Approximate values: calculated results with some random noise added.

The predicted energy of segregation from the germanium interior to the interface for Te in place of Ge or Si at the interface of Ge on Si(110) (0.8×10¹⁴ per cm²), using approximate DFT (r2SCAN), is 0.05 eV.
The approximate hybrid DFT (HSE06) number for the energy of segregation from the silicon interior to the interface of the Ge/Si(111) heterojunction with Ga on an interfacial Ge or Si site (incorporated dose: 1.95x10^14 at/cm2) is about -0.54 eV.
Entry for the C-on-As substitutional defect at the interface of In0.5Al0.5As on (001)-oriented In0.5Ga0.5As (incorporated dose: 0.72x10^14 at/cm2): approximate DFT (r2SCAN) E_seg (relative to bulk In0.5Al0.5As) = about -0.14 eV.
Approximate DFT (r2SCAN) E_seg (relative to bulk In0.5Al0.5As) for the Si-on-Al or Si-on-In substitutional defect at the interface of In0.5Al0.5As on (001) InP (incorporated dose: 1.43x10^14 at/cm2): -0.24 eV.
If you need the energy of segregation from the germanium interior to the interface for B in place of Ge or Si at the interface of Ge on Si0.25Ge0.75(001) (1.59×10¹⁴ per cm²) (remark: the alloy is an ordered stand-in), approximate hybrid DFT (HSE06) gives about -0.1 eV.
The E_seg (relative to bulk Al0.25Ga0.75N) that approximate DFT (r2SCAN) assigns to the Ge-on-Al or Ge-on-Ga substitutional defect at the interface of Al0.25Ga0.75N on (0001) GaN (incorporated dose: 2.85x10^14 at/cm2) is 0.0 eV.
In the case of Cl in an interfacial interstitial site of the Si0.5Ge0.5/Si(111) heterostructure (incorporated dose: 1.95x10^14 at/cm2) (remark: the alloy is an ordered stand-in), the energy of segregation from the silicon interior to the interface from approximate DFT (r2SCAN) is about -0.18 eV.
For a system consisting of F as an interstitial at the interface of Ge on Si(111) (1.95×10¹⁴ per cm²) (remark: another sort of site lies lower), the approximate hybrid DFT (HSE06) energy of segregation from the germanium interior to the interface is 0.03 eV.
With approximate DFT (r2SCAN), the energy of segregation from the germanium interior to the interface for zinc replacing germanium or silicon at the interface of Si0.5Ge0.5 grown on (001)-oriented germanium (incorporated dose: 0.78x10^14 at/cm2) (remark: the alloy is an ordered stand-in) is 0.12 eV.
